These calculated values have been blurred a little, so none is exact

formula & space group & case & method & remark & result \\
\hline
c-indium oxide & - & Mo$_{In}$–C$_{O}$ complex & approximate HSE06 hybrid DFT & a level of C_O–Mo_In may be missing & transition level above valence band (+3/+1) 1.49 eV \\
zinc-blende InP & F-43m & Ga on P's site & approximate HSE06 hybrid DFT & - & transition level above valence band (-1/-2) 1.31 eV \\
beta-gallium oxide & - & S$_{O}$–S$_{O}$ complex & approximate HSE06 hybrid DFT & S_O–S_O(+4) may not be converged; the host may rearrange around S_O–S_O(+4) & transition level above valence band (+4/+2) 0.68 eV \\
β-Si3N4 & P63/m & C on Si's site next to a vacancy of Si & approximate HSE06 hybrid DFT & the host may rearrange around C_Si–v_Si(-2); C_Si–v_Si(-4) may not be converged; C_Si–v_Si can rearrange into a lower defect & transition level above valence band (-2/-4) 3.39 eV \\
bixbyite yttrium oxide & - & O$_{i}$–Zr$_{Y}$ complex & approximate HSE06 hybrid DFT & - & transition level above valence band (+1/-1) 1.9 eV \\
rutile SnO2 & P42/mnm & Al on Sn's site next to In on Sn's site & approximate HSE06 hybrid DFT & the host may rearrange around Al_Sn–In_Sn(+1) & transition level above valence band (+1/0) 0.85 eV \\
gallium nitride & - & C$_{N}$ center & approximate HSE06 hybrid DFT & - & transition level above valence band (0/-1) 0.57 eV \\
silicon & - & In$_{Si}$–Au$_{Si}$ complex & approximate HSE06 hybrid DFT & - & transition level above valence band (+1/0) 0.34 eV \\
sapphire (alumina) & - & Cu$_{i}$–Ga$_{Al}$ complex & approximate HSE06 hybrid DFT & - & transition level above valence band (+2/+1) 3.1 eV \\
sinoite (disilicon dinitride oxide) & - & N$_{O}$–C$_{N}$ complex & approximate HSE06 hybrid DFT & - & transition level above valence band (+1/0) 1.14 eV \\
monoclinic hafnium oxide & #14 & N$_{i}$–Si$_{Hf}$ complex & approximate HSE06 hybrid DFT & - & transition level above valence band (+5/+3) 0.26 eV \\
2H-molybdenum disulfide & - & Nb$_{Mo}$–N$_{S}$ complex & approximate HSE06 hybrid DFT & - & transition level above valence band (-1/-2) 1.04 eV \\
wurtzite AlN & P63mc & Hf on Al's site next to Si on Al's site & approximate HSE06 hybrid DFT & - & transition level above valence band (0/-1) 4.99 eV \\
cubic diamond (carbon) & - & N$_{C}$ center & approximate HSE06 hybrid DFT & - & transition level above valence band (0/-1) 4.56 eV \\
4H-silicon carbide & - & V$_{C}$–Ti$_{Si}$ complex & approximate HSE06 hybrid DFT & - & transition level above valence band (+1/0) 1.51 eV \\
bixbyite scandium oxide & - & N$_{O}$–N$_{O}$ complex & approximate HSE06 hybrid DFT & - & transition level above valence band (+3/+2) 1.52 eV \\
α-calcium fluoride & - & Na$_{Ca}$–La$_{Ca}$ complex & approximate HSE06 hybrid DFT & the host may rearrange around La_Ca–Na_Ca(-2) & transition level above valence band (-1/-2) 9.37 eV \\
monoclinic ordered Hf$_{0.5}$Zr$_{0.5}$O$_2$ & #7 & H$_{i}$–C$_{O}$ complex, an ordered alloy & approximate HSE06 hybrid DFT & the host may rearrange around C_O–H_i(+7); C_O–H_i(+7) may not be converged & transition level above valence band (+7/+5) 2.3 eV \\
low quartz (silica) & - & Li$_{i}$–V$_{Si}$ complex & approximate HSE06 hybrid DFT & the atom fills the vacancy; v_Si–Li_i(-3) may not be converged & transition level above valence band (-2/-3) 4.66 eV \\
zircon (ZrSiO$_4$) & - & H$_{i}$–V$_{O}$ complex & approximate HSE06 hybrid DFT & the atom fills the vacancy & transition level above valence band (+3/+1) 2.54 eV \\
germanium & - & O$_{i}$–Ga$_{Ge}$ complex & approximate HSE06 hybrid DFT & at or just beyond a band edge in HSE06 & transition level above valence band (+1/-1) -0.13 eV \\
c-boron arsenide & - & As$_{B}$–As$_{B}$ complex & approximate HSE06 hybrid DFT & at or just beyond a band edge in HSE06 & transition level above valence band (0/-1) 1.22 eV \\